Machine-learning estimates, not calculations

ML-HSE06 run on monoclinic HfO2 [No. 14], Cu–P complex (Cu(i)–P(Hf)) finished: binding energy Eb (neutral defects, energy cost of separating the pair) = 2.78 eV
ML-estimated HSE06 run on wurtzite GaN [P63mc], Cl on N's site next to interstitial Ni finished: binding energy Eb (Cl(N)^{2+} + Ni(i)^{2+} ⇌ (Cl(N)-Ni(i))^{4+}, energy cost of separating the pair) = -1.94 eV
estimated HSE06 run on 4H-CSi, Si–F complex (Si(i)–F(C)) finished: binding energy Eb (F(C)^{0} + Si(i)^{0} ⇌ (F(C)-Si(i))^{0}, energy cost of separating the pair) = 4.77 eV